ML-r²SCAN+rVV10 gives Pr3CGa (Pnma) a density of states at the Fermi level with spin-orbit coupling of 0.296 per eV per atom.